monoclinic Cs$_{4}$Ga$_{3}$BTe$_{8}$ [#9], Cs on the B site; ML-DD-RSH-CAM (remark: further charges may be stable); trap level E$_{t}$ − E$_{v}$ (-1/0) 1.19 eV
orthorhombic cesium terbium zinc selenide (CsTbZnSe$_{3}$) [#63], Tb on the Cs site; ML-HSE06 (remark: further charges may be stable; 4f levels left out); trap level E$_{t}$ − E$_{v}$ (-1/0) 2.69 eV
tetragonal zinc iron sulfide (ZnFe$_{2}$S$_{4}$) [#121], Mn atom occupying a Fe lattice site; ML-HSE06 (remark: further charges may be stable); trap level E$_{t}$ − E$_{v}$ (-1/0) 0.90 eV
tetragonal ordered BeTe$_{0.5}$Se$_{0.5}$ [#122], N atom occupying a Te lattice site; ML-r²SCAN with HSE06 band edges (remark: further charges may be stable); trap level E$_{t}$ − E$_{v}$ (-1/0) 0.12 eV
MgAl12In3SiAs17 [P-43m], Al vacancy; ML-r²SCAN with HSE06 band edges (remark: further charges may be stable); trap level E$_{t}$ − E$_{v}$ (-1/0) 0.71 eV
tetragonal silver zinc aluminum sulfide (AgZn$_{2}$AlS$_{4}$) [#121], Ni atom occupying a Zn lattice site; ML-DD-RSH-CAM (remark: further charges may be stable); trap level E$_{t}$ − E$_{v}$ (-1/0) 2.86 eV
Ge3N4 [P31c], Ge vacancy; ML-HSE06 (remark: further charges may be stable); trap level E$_{t}$ − E$_{v}$ (-1/0) 2.58 eV
orthorhombic strontium diazide [#70], interstitial H; ML-r²SCAN with HSE06 band edges (remark: further charges may be stable); trap level E$_{t}$ − E$_{v}$ (-1/0) 2.99 eV
triclinic indium tin oxide (In$_{4}$Sn$_{3}$O$_{12}$) [#1], Zr atom occupying an In lattice site; ML-HSE06 (remark: further charges may be stable); trap level E$_{t}$ − E$_{v}$ (-1/0) 3.26 eV
BeZnSn2Sb4 [I-4], Sb vacancy; ML-r²SCAN with HSE06 band edges (remark: further charges may be stable); trap level E$_{t}$ − E$_{v}$ (-1/0) 0.16 eV
triclinic rhodium phosphide (RhP$_{10}$) [#2], P-site vacancy; ML-DD-RSH-CAM (remark: further charges may be stable); trap level E$_{t}$ − E$_{v}$ (-1/0) 0.67 eV
monoclinic lithium calcium gallium arsenide (LiCa$_{4}$GaAs$_{4}$) [#8], Ga on the Li site; ML-HSE06 (remark: further charges may be stable); trap level E$_{t}$ − E$_{v}$ (-1/0) 1.06 eV